Surrogate-model predictions

wurtzite GaN, Cu$_{Ga}$–Te$_{N}$ center by ML-HSE06 → E$_{b}$ (energy released on pairing) for Cu$_{Ga}^{×}$ + Te$_{N}^{••}$ + h⁺ -> (Cu$_{Ga}$–Te$_{N}$)$^{•••}$ 2.3 eV
4H-SiC (P6$_{3}$mc), complex formed by In incorporated on the C sublattice and vanadium incorporated on the Si sublattice by surrogate HSE06 → E$_{b}$ (energy released on pairing) for In$_{C}$′ + vanadium$_{Si}$′ -> (In$_{C}$–vanadium$_{Si}$)′′ 0 eV
rhombohedral LaAlO$_{3}$, Cl$_{O}$–Cl$_{i}$ center by estimated HSE06 → E$_{b}$ (energy released on pairing) for neutral pair from neutral constituents 2.69 eV
ZnO (P6$_{3}$mc), diffusion of interstitial Cr, wurtzite, +1 charge state by ML-estimated HSE06 → migration barrier 0.69 eV
La$_{2}$O$_{3}$ (P$\bar{3}$m1), diffusion of interstitial S, hexagonal, neutral by surrogate r2SCAN → migration barrier 0.9 eV
HfO$_{2}$ (P2$_{1}$/c), diffusion of interstitial Se, monoclinic, -2 charge state by surrogate r2SCAN → migration barrier 1.95 eV
Ge (Fd$\bar{3}$m), diffusion of interstitial P, diamond-cubic, +1 charge state by ML-r2SCAN → migration barrier 0.56 eV
InGaZnO$_{4}$ (P2/m), Li$_{Zn}$–Re$_{Zn}$ center, chemically ordered alloy by estimated HSE06 (remark: shallow levels aren't counted) → E(+3/+2) - E$_{VBM}$ 1.34 eV
HfZrO$_{4}$ (Pc), V$_{Zr}$–Cu$_{i}$ center, chemically ordered alloy by ML-HSE06 → E$_{b}$ (energy released on pairing) for V$_{Zr}$′′′ + Cu$_{i}^{••}$ -> (V$_{Zr}$–Cu$_{i}$)′ 3.64 eV
CaF2 (Fm-3m), K migration by the interstitial mechanism, fluorite-type, charge +1 by ML-predicted r2SCAN → migration barrier 2.08 eV
c-BAs, F$_{As}$–V$_{B}$ center by estimated HSE06 (remark: shallow levels aren't counted) → E(+1/0) - E$_{VBM}$ 0.25 eV
β-Ga$_{2}$O$_{3}$ (C2/m), Sc$_{Ga}$–W$_{Ga}$ center by surrogate HSE06 → E$_{b}$ (energy released on pairing) for neutral pair from neutral constituents 0.05 eV
2H-MoS$_{2}$, O$_{S}$–Si$_{Mo}$ center by ML-HSE06 (remark: shallow levels aren't counted) → E$_{CBM}$ - E(-1/-2) 0.63 eV
cubic AlAs, La$_{Al}$–K$_{i}$ center by ML-HSE06 → E$_{b}$ (energy released on pairing) for La$_{Al}^{×}$ + K$_{i}^{•}$ -> (La$_{Al}$–K$_{i}$)$^{•}$ 0.17 eV
Al2O3 (C2/m), W migration by the vacancy mechanism, θ-phase, on Al's site, paired with a vacancy of Al, charge 0 by ML-r2SCAN → migration barrier 3.05 eV
CdTe (F$\bar{4}$3m), diffusion of the La$_{Cd}$-V$_{Cd}$ complex, zinc-blende, -1 charge state by surrogate r2SCAN → migration barrier 1.45 eV
ZrO$_{2}$ (P4$_{2}$/nmc), diffusion of interstitial Ga, tetragonal, +1 charge state by ML-predicted r2SCAN → migration barrier 1.68 eV
2H-AlN, Li$_{Al}$–Cl$_{i}$ center by surrogate HSE06 (remark: shallow levels aren't counted) → E(+1/0) - E$_{VBM}$ 0.77 eV
3C-GaP, Ag$_{Ga}$–P$_{i}$ center by ML-HSE06 → E$_{b}$ (energy released on pairing) for Fermi energy at the valence band edge 1.32 eV
α-quartz SiO$_{2}$, Y$_{Si}$–Zr$_{Si}$ center by ML-estimated HSE06 → E$_{b}$ (energy released on pairing) for Y$_{Si}^{×}$ + Zr$_{Si}^{×}$ -> (Y$_{Si}$–Zr$_{Si}$)$^{×}$ 0.42 eV
cubic Sc$_{2}$O$_{3}$ (Ia$\bar{3}$), Mg$_{Sc}$–Nb$_{Sc}$ center by ML-estimated HSE06 → E$_{b}$ (energy released on pairing) for Fermi energy at mid-gap 0.64 eV
GaSb (F$\bar{4}$3m), diffusion of interstitial Pt, zinc-blende, neutral by ML-estimated r2SCAN → migration barrier 0.51 eV
zinc-blende GaAs, As$_{Ga}$–V$_{As}$ center by surrogate HSE06 → E$_{b}$ (energy released on pairing) for As$_{Ga}^{×}$ + V$_{As}^{•}$ -> (As$_{Ga}$–V$_{As}$)$^{•}$ 1.67 eV
alpha-quartz GeO2 (P3121), Ag on Ge's site next to Si on Ge's site by ML-predicted HSE06 (remark: shallow levels aren't counted) → E(+1/0) - E$_{VBM}$ 0.94 eV
Si-I, N$_{Si}$–Pd$_{Si}$ center by surrogate HSE06 → E$_{b}$ (energy released on pairing) for neutral pair from neutral constituents 1.55 eV
zinc-blende InP (F$\bar{4}$3m), As$_{In}$–Li$_{In}$ center by ML-estimated HSE06 → E$_{b}$ (energy released on pairing) for neutral pair from neutral constituents 2.27 eV
β-Si$_{3}$N$_{4}$ (P6$_{3}$/m), Be$_{Si}$–C$_{N}$ center by surrogate HSE06 → E$_{b}$ (energy released on pairing) for Be$_{Si}^{×}$ + C$_{N}^{•}$ -> (Be$_{Si}$–C$_{N}$)$^{•}$ 2.33 eV
C (Fd-3m), S migration by the interstitial mechanism, diamond-cubic, charge -2 by ML-predicted r2SCAN → migration barrier 3.44 eV
zinc-blende BN, C$_{B}$–Si$_{N}$ center by ML-HSE06 → E$_{b}$ (energy released on pairing) for neutral pair from neutral constituents 5.32 eV
rutile SnO$_{2}$, Se$_{O}$–Zn$_{Sn}$ center by ML-predicted HSE06 (remark: shallow levels aren't counted) → E(0/-1) - E$_{VBM}$ 2.06 eV
Y$_{2}$O$_{3}$ (Ia$\bar{3}$), diffusion of interstitial Na, bixbyite, +1 charge state by surrogate HSE06 → migration barrier 1.33 eV
TaC (Fm-3m), Cr migration by the vacancy mechanism, rock-salt, on C's site, paired with a vacancy of C by surrogate r2SCAN → migration barrier 4.21 eV